Estimates, from a fitted model

# ML-estimated direct gap [electron volts]; ML-estimated volume per atom [Å³]; ML-estimated band-gap energy [electronvolts]; ML-estimated θ_D [kelvin]
Hf2SN2 | 3.17 14.17 3.14 407
GeTe0.2Se0.8 | 0.44 24.4 0.75 216
holmium rhodium sulfide (HoRhS3) | 1.11 18.08 1.09 324
B4.8Al1.2As | 3.05 10.46 2.77 823
Ge0.1Ti0.9Se1.92 | 0.46 21.8 0.14 232
barium strontium titanium oxide (Ba0.93Sr0.07TiO3) | 3.59 12.80 3.28 416
rubidium iron oxide (Rb3Fe5O4) (P2_1/c) | 1.68 18.87 1.59 248
GeS0.2Se0.8 | 1.26 22.3 1.25 229
indium antimonide (InSb2) | 0.54 29.0 0.33 181
Si0.89In0.11S | 2.28 22.5 2.06 307
Li4Ni2O5 (Fddd) | 1.81 8.95 1.08 529
FeC2H6TeBr3 | 2.38 16.69 2.10 165
strontium sulfide (SrS3) | 2.52 22.6 2.48 286
erbium gallium fluoride (ErGa3F12) | 9.28 13.03 8.20 368
Cd2Si (Fm-3m) | 1.14 21.9 0.53 271
RbAuBr4O12 (C2) | 3.20 16.38 2.84 195
lithium lanthanum antimonide (Li3LaSb2) | 1.22 22.7 0.57 302
RbNaSO2 | 5.13 17.94 4.57 302
SrDyAgS3 | 2.86 22.9 2.62 263
Li2GeS3 | 3.77 20.2 3.26 335
manganese iron copper oxide (Mn0.1Fe0.9CuO2) | 1.39 11.31 1.27 417
Ca2NbBiO6 | 3.69 13.74 3.07 405
BiS0.9Se0.1I | 1.59 30.2 1.50 136
KSe | 2.24 35.3 1.70 188